# Predictions of a model fitted to DFT for known or invented materials (not calculations)

formula & symmetry & system & functional & remark & result \\
\hline
Ge$_7$Te$_{10}$ & R-3m & - & ML-r2SCAN+rVV10 & - & interband ε2 (5 eV) 6.06 \\
KS & P-6m2 & - & ML-DFT (r2SCAN) & - & isochoric specific heat at 298 K 0.668 J/(g K) \\
InSi$_2$Pd$_7$Pt & P4/n & - & ML-DFT (r2SCAN) & - & interband ε2 (0.5 eV) 69 \\
O$_2$Mo$_3$Si$_3$ & Ibam & - & ML-DFT (r2SCAN) & - & elastic constant (C13) 132 GPa \\
Ti8Ga3Ru24Pt3 & P4/mmm & - & ML-DFT (r2SCAN) & - & Debye temperature 454 K \\
CaZrBe9W3N14 & No. 63 & - & ML-DFT (r2SCAN) & - & highest polar longitudinal frequency 1067 cm-1 \\
MgSnRh & Imm2 & - & ML-r2SCAN+rVV10 & - & magnetic moment 0.000 μB/atom \\
SrMg7 & Fm-3m & - & ML-DFT (r2SCAN) & - & mean interband ε2 from 800 to 2500 nm 52.4 \\
CsSm$_2$AgSe$_4$ & Cmcm & - & ML-DFT (r2SCAN) & - & electronic polarisability 35.9 Å³ per formula unit \\
tetragonal Sn (110) on a trigonal La$_2$O$_2$Se (0001) substrate & - & - & ML-r2SCAN+rVV10 & - & shortest distance across 2.20 Å \\
trigonal ZrS$_2$ (0001)/orthorhombic CaH$_2$ (100) heterojunction & - & - & ML-r2SCAN+rVV10 with HSE06 band edges & - & conduction offset (film less substrate) -2.75 eV \\
Bi$_4$In$_2$O$_9$ & P-3c1 & Pb dopant on a Bi site, in the growth that favours it most & ML-r2SCAN+rVV10 with HSE06 band edges & further charges may be stable & formation energy with Fermi level at valence band top (charge 0) 0.77 eV \\